Properties predicted by machine learning for real and hypothetical materials (not first-principles results)

ML-r2SCAN meta-GGA run on orthorhombic Re₆V₅W in Immm finished: modulus of elasticity in shear = 152 GPa
ML-HSE06 hybrid DFT run on tetragonal AlO₂Si in I4̄2d finished: electronic contribution to the dielectric constant = 3.8
ML-r2SCAN+rVV10 run on Ti3PdO in Cmcm finished: E_f = -1.4 eV per atom
ML-r2SCAN meta-GGA run on Co3Pt in P31m finished: bulk modulus B0 = 225 GPa
ML-r2SCAN+rVV10 run on orthorhombic InSe₅Si₄ in Immm finished: modulus of elasticity in shear = 27 GPa
ML-r2SCAN with hybrid band edges run on interface between amorphous In₀.₈Ta₀.₂O₁.₇ and InAs (remark: a learned potential made the glass; this method failed a lab check) finished: conduction-band offset (In₀.₈Ta₀.₂O₁.₇ minus InAs) = 0.9 eV
ML-r2SCAN+rVV10 run on In(101) on Mg-ended KMgF3(001) (cubic perovskite structure) (remark: this method failed a lab check) finished: ideal work of separation (W_sep) = 0.3 J/m²
ML-r2SCAN+rVV10 with HSE06 band edges run on monoclinic AlGa₃N₄(010) [wurtzite (11-20)] on tetragonal CuInSe₂(101) finished: valence-band offset (AlGa₃N₄ minus CuInSe₂) = -1.3 eV
ML-r2SCAN, quasi-harmonic to first order run on Mn6SnO8 in Fm-3m finished: average linear CTE at 300 K (r2SCAN) = 12 ppm/K
ML-r2SCAN meta-GGA run on rhombohedral Li₈O₆Sn in R3̄ finished: electronic contribution to the dielectric constant = 3.0
ML-r2SCAN+rVV10 run on a-SiBOxNy (Si:B = 83:17, O:N = 71:29) (remark: a learned potential made the glass) finished: E_form = -2.3 eV per atom
ML-HSE06 with spin–orbit coupling run on Cd₀.₁₂₅Zn₀.₈₇₅O–In₀.₃₁₂₅Al₀.₆₈₇₅N heterointerface (substrate: ZnO(0001)) (remark: this method failed a lab check) finished: valence-band offset (Cd₀.₁₂₅Zn₀.₈₇₅O minus In₀.₃₁₂₅Al₀.₆₈₇₅N) = 0.2 eV